Machine-learning estimates, not calculations

Formula	Method	Remark	Interface separation energy [J/m^2]
Pm-3n V3Sb(111) on P41212 Ti5Si4(100)	ML-predicted r2SCAN+rVV10	-	4.3
Ccce AuSn$_4$ (110)/Fm$\bar{3}$m ZrC (100) junction	ML-predicted r2SCAN+rVV10	-	1.7
P6$_3$mc CdS (10$\bar{1}$0)/I4/mmm Rb$_2$HgO$_2$ (001) junction	ML-predicted r2SCAN+rVV10	-	0.3
P63mc BeO(11-20) on R3m Ga3PO7(11-20)	ML-predicted r2SCAN+rVV10	-	1.7
P4/mbm Mo$_3$B$_2$ (110)/Cmcm TiSi$_2$ (021) junction	ML-predicted r2SCAN+rVV10	-	4.3
Pnma Ca$_2$Sn (100)/I4$_1$/a ZrGeO$_4$ (001) junction	ML-predicted r2SCAN+rVV10	-	1.2
Fm$\bar{3}$m CaF$_2$ (110)/Cmcm La$_3$TaO$_7$ (001) junction	ML-predicted r2SCAN+rVV10	-	1.7
P2$_1$2$_1$2 Pd$_7$Se$_4$ (100)/P4$_2$/n Nb$_3$Si (100) junction	ML-predicted r2SCAN+rVV10	-	4.2
P6$_3$/mcm Sc$_5$Si$_3$ (0001)/Fm$\bar{3}$m RaF$_2$ (111) junction	ML-predicted r2SCAN+rVV10	this method failed a lab check: work of separation	1.4
P6/mmm LaZn5(10-10) on P63/mmc Ti2AlN(0001)	ML-predicted r2SCAN+rVV10	-	3.6
P63/mmc Be(10-11) on Fd-3m LiGa(110)	ML-predicted r2SCAN+rVV10	-	1.8
P42/mnm RuO2(100) on Fm-3m Al(110)	ML-predicted r2SCAN+rVV10	-	5.5
Pm$\bar{3}$m PrMg (100)/P6$_3$/mmc LaSeF (10$\bar{1}$0) junction	ML-predicted r2SCAN+rVV10	this method failed a lab check: work of separation	1.3
C222$_1$ BaNb$_2$O$_6$ (010)/P2/c InTaO$_4$ (110) junction	ML-predicted r2SCAN+rVV10	-	1
Fm$\bar{3}$m LaH$_2$ (110)/Cmcm Zr$_3$AlN (001) junction	ML-predicted r2SCAN+rVV10	-	1.4
I4/m Ti$_5$Te$_4$ (110)/Pm$\bar{3}$m TiIr$_3$ (100) junction	ML-predicted r2SCAN+rVV10	-	2.7